Estimates, from a fitted model

# ML-estimated Debye temperature [kelvin]; ML-estimated hardness [GPa]; ML-estimated fusion temperature [K]
In6S5, 230, 1.58, 1002
Hf0.14Ti0.86Ni0.98Sn, 410, 6.1, 1575
Na0.9Al0.98Si1.1Ga0.014, 370, 2.61, 989
Nb2Te3, 200, 2.64, 1609
BaCa2S0.1Te2.9, 210, 1.63, 1878
Rh17Se15, 310, 4.12, 1377
TmFe2B, 380, 9.0, 1648
LiCaSb, 300, 2.83, 1471
Pr3Sc5O12 (Ia-3d, cubic), 540, 11.3, 2374
Gd2ZrSnFe2Ni, 260, 5.5, 1357
Nb3CrGe6 (P6322, hexagonal), 430, 7.8, 1652
BaCd5S6, 220, 1.50, 1489
Na2CuSe2, 220, 0.99, 940
Ba7MgTi2Ge2O16, 370, 6.8, 1735
LaSr0.25Ba0.75NiO4, 360, 7.0, 1795
ScAlCo2, 560, 7.5, 1767
LuNi4I2, 190, 2.87, 1301
CsNa2Sb17, 150, 1.26, 614
Ti5Er2Sn2Te2, 260, 4.69, 1732
W8As41, 320, 5.1, 1177
Ag0.9Rh0.1, 230, 1.91, 1196
ZrCo0.4Ir1.6Fe, 300, 6.3, 1856
NbGe2Ga, 380, 4.22, 1280
LaHgBi, 170, 1.63, 1280